According to ML-r²SCAN+rVV10, amorphous Cr73Si27 oxynitride with 10% N (remark: a learned potential made the glass) has a formation energy per atom (E_form) of -2.3 eV atom⁻¹.
At the ML-r²SCAN+rVV10 level, amorphous In42Sn34Zn18Ga6 oxide (remark: a learned potential made the glass) shows a formation energy per atom (E_form) of -1.8 eV atom⁻¹.